{"compound": "monolayer α-In₂Se₃ (tetrahedral In down) in contact with TiC (100)", "method": "ML-r²SCAN+rVV10 with HSE06 band edges", "remark": "this method failed a lab check", "n-type SBH [eV]": 0.55}
{"compound": "ordered K₀.₅Li₀.₅Te", "space_group": "#5", "system": "temperature: 300", "method": "ML-DFT (r2SCAN)", "Tr(κ_L)/3 of the isotopically pure material at 300 K (BTE, r2SCAN functional) [W m⁻¹ K⁻¹]": 0.68}
{"compound": "PtO", "space_group": "#15", "system": "for T = 300 K", "method": "ML-r²SCAN+U", "phonon thermal conductivity of the isotopically pure crystal [W m⁻¹ K⁻¹]": 71}
{"compound": "cubic GaP (100) on an orthorhombic RuAl₂ (111) substrate", "method": "ML-r²SCAN+rVV10", "remark": "this method failed a lab check", "interface separation energy [J m⁻²]": 2.16}
{"compound": "In₀.₁₈₇₅Al₀.₁₂₅Ga₀.₆₈₇₅As/In₀.₄₃₇₅Al₀.₄₃₇₅Ga₀.₁₂₅As interface grown on In₀.₆₈₇₅Ga₀.₃₁₂₅P(001)", "method": "ML-HSE06 with spin–orbit coupling", "remark": "this method failed a lab check", "VBO (In₀.₁₈₇₅Al₀.₁₂₅Ga₀.₆₈₇₅As − In₀.₄₃₇₅Al₀.₄₃₇₅Ga₀.₁₂₅As) [eV]": 0.11}
{"compound": "SeI₂O₆", "space_group": "#15", "method": "ML-r²SCAN+rVV10", "formation energy from the elements [eV atom⁻¹]": -0.37}
{"compound": "Ti₁₅OsSi₁₆", "space_group": "#8", "method": "ML-DFT (r2SCAN)", "modulus of rigidity [GPa]": 99}
{"compound": "Au (001) on top of SnO₂ (110) (rutile structure)", "method": "ML-r²SCAN+rVV10 with HSE06 band edges", "n-type SBH [eV]": -0.04}
{"compound": "amorphous Zr82Hf18 oxide", "method": "ML-r²SCAN+rVV10", "remark": "a learned potential made the glass", "ΔE_form [eV atom⁻¹]": -3.68}
{"compound": "Cs₂SnI₅Cl", "space_group": "#107", "method": "ML-r²SCAN and r²SCAN+rVV10", "static relative permittivity": 7.9}
{"compound": "Co₃Ni₂MgGe₃(101̄0) surface", "space_group": "#193", "method": "ML-DFT (r2SCAN)", "work function φ [eV]": 4.52}
{"compound": "Pb6Cu2S7", "space_group": "R-3", "system": "N on S's site, in the growth that favours it most", "method": "ML-r²SCAN with HSE06 band edges", "remark": "further charges may be stable", "ΔH_f (E_F = E_VBM + E_g/2) [eV]": 2.70}
{"compound": "Ho₆IrO₁₂", "space_group": "#148", "method": "ML-DFT (r2SCAN)", "formation energy from the elements [eV atom⁻¹]": -3.30}
{"compound": "monolayer MoSSe (Se side down) on Ta2Se", "method": "ML-r²SCAN+rVV10", "W_ad (unrelaxed) [J m⁻²]": 0.34}
{"compound": "Ir(111) on SrHfO3(001) (orthorhombic perovskite structure)", "method": "ML-r²SCAN+rVV10", "remark": "this method failed a lab check", "work of interfacial separation per unit area [J m⁻²]": 1.53}
{"compound": "Sr₃Co(CN)₃", "space_group": "#176", "system": "Ge substitutional on N (GeN)", "method": "ML-r²SCAN with HSE06 band edges", "remark": "further charges may be stable", "acceptor ionization energy (0/-) [eV]": 0.71}
{"compound": "AlAs/InAs0.125P0.875 on InAs(001)", "method": "ML-HSE06 with spin–orbit coupling", "remark": "this method failed a lab check", "VBO (AlAs − InAs₀.₁₂₅P₀.₈₇₅) [eV]": 0.04}
{"compound": "Mo/AlGaN₂ (0001)", "method": "ML-DFT (r2SCAN)", "interfacial energy per unit area (γ_int) [J m⁻²]": 1.71}
{"compound": "glassy Zr₀.₇₄B₀.₂₆O₁.₁N₀.₅₂", "method": "ML-r²SCAN+rVV10", "remark": "a learned potential made the glass", "mass per unit volume [g/cm3]": 4.96}
{"compound": "monolayer BiOBr in contact with NiTe₂", "method": "ML-r²SCAN+rVV10 with HSE06 band edges", "remark": "this method failed a lab check", "n-type SBH [eV]": -0.15}
{"compound": "cubic ScRh₃ (100)/tetragonal ZnF₂ (110) interface", "method": "ML-r²SCAN+rVV10 with HSE06 band edges", "remark": "this method failed a lab check", "n-type SBH [eV]": 1.20}
{"compound": "FeCd₃Ga₈Sn₄As₁₆", "space_group": "#2", "method": "ML-r²SCAN+rVV10", "K_0 [GPa]": 65}
{"compound": "Sr₂TiO₄", "space_group": "#139", "system": "Ta substitutional on Ti (TaTi)", "method": "ML-r²SCAN with HSE06 band edges", "remark": "further charges may be stable", "(+/0) CTL above the VBM [eV]": 3.49}
{"compound": "CuSr₄CeCd₄As₇", "space_group": "#160", "method": "ML-DFT (r2SCAN)", "electronic dielectric permittivity ε_el (r2SCAN meta-GGA)": 12.5}